Estimates, from a fitted model

# ML-estimated high-frequency dielectric constant; ML-estimated Young's modulus [gigapascals]
SrFe$_{4}$P$_{12}$ | 19.4, 267
MgN$_{2}$ | 4.45, 112
CdTe$_{0.97}$S$_{0.03}$ | 7.2, 38.1
LaScSe3 | 8.2, 80
manganese(I) bromide | 4.59, 31.3
Zr$_{0.9}$La$_{0.1}$O$_{1.9}$ | 4.76, 206
C$_{3}$N$_{2}$ | 3.46, 47.8
Ge$_{2}$Sb$_{2}$Te$_{4}$S [R$\bar{3}$m] | 35.2, 51